Estimates from a network trained on simulations for known or invented materials

crystal	symmetry	theory	formation energy [eV per atom]
Nb2Se3S	P3m1	ML-r2SCAN+rVV10	-1.06